Approximate values: calculated results with some random noise added.

The approximate r2SCAN+rVV10 with HSE06 band edges result for the barrier height for holes going from MoTe$_2$ to Mo$_{0.25}$W$_{0.75}$Te$_2$ of a Mo$_{0.25}$W$_{0.75}$Te$_2$/MoTe$_2$ van der Waals heterostructure (remark: this method failed a lab check: barrier for holes) is about 0.1 eV.
Checked the approximate r2SCAN+rVV10 with HSE06 band edges barrier height for holes going from LaOCl to BiOCl for a BiOCl/LaOCl van der Waals heterostructure (remark: this method failed a lab check: barrier for holes) and got about 0.37 eV.
Our approximate r2SCAN+rVV10 with HSE06 band edges estimate of the barrier height for holes going from BiITe to PbI$_2$ for a PbI$_2$/BiITe van der Waals heterostructure (remark: this method failed a lab check: barrier for holes) is about 1.02 eV.
Using approximate r2SCAN+rVV10 with HSE06 band edges, we find that the barrier height for holes going from Mo$_{0.75}$W$_{0.25}$Te$_2$ to HfSSe for a HfSSe/Mo$_{0.75}$W$_{0.25}$Te$_2$ van der Waals heterostructure (remark: this method failed a lab check: barrier for holes) is about 1.67 eV.
The approximate r2SCAN+rVV10 with HSE06 band edges result for the barrier height for holes going from In$_2$Se$_3$-oct to SnS$_2$ of a SnS$_2$/In2Se3-oct van der Waals heterostructure (remark: this method failed a lab check: barrier for holes) is about 0.2 eV.
Estimated barrier height for holes going from MoSeS to Mo$_{0.5}$W$_{0.5}$Te$_2$ for a Mo$_{0.5}$W$_{0.5}$Te$_2$/MoSeS van der Waals heterostructure (remark: this method failed a lab check: barrier for holes) (approximate r2SCAN+rVV10 with HSE06 band edges): -1.43 eV.
Approximate r2SCAN+rVV10 with HSE06 band edges predicts the barrier height for holes going from SnSb$_2$Te$_4$ to In$_2$Se$_3$-tet for In2Se3-tet on SnSb2Te4 (remark: this method failed a lab check: barrier for holes) to be about 0.34 eV.
Modelling a phosphorene/CdPSe$_3$ van der Waals heterostructure (remark: this method failed a lab check: barrier for holes) with approximate r2SCAN+rVV10 with HSE06 band edges, one finds that the barrier height for holes going from CdPSe$_3$ to phosphorene is about -1.0 eV.
We report the approximate r2SCAN+rVV10 with HSE06 band edges barrier height for holes going from ZrSSe to PtSTe for a PtSTe/ZrSSe van der Waals heterostructure (remark: unreliable, as it has next to no gap; this method failed a lab check: barrier for holes) as -1.3 eV.
Using approximate r2SCAN+rVV10 with HSE06 band edges, we find that the barrier height for holes going from PtS$_2$ to WTeS for WTeS on PtS2 (remark: this method failed a lab check: barrier for holes) is -1.09 eV.
